Machine-learning estimates, not calculations

With estimated r2SCAN+rVV10, we obtain for R-3c Ni3C(01-12)/P213 RuGe(110) (remark: this method failed a lab check: work of separation) a work of interfacial separation of 3.51 J m⁻².
Calculations on Pm-3m FeRh(100) on P63/mmc NiSb(10-11) with estimated r2SCAN+rVV10 yield a work of interfacial separation of 3.92 J m⁻².